{"formula": "CuRuMg4", "sg": "P6_222", "xc": "ML-r²SCAN", "resistivity × MFP along the best axis [×10⁻¹⁶ Ω m²]": 15}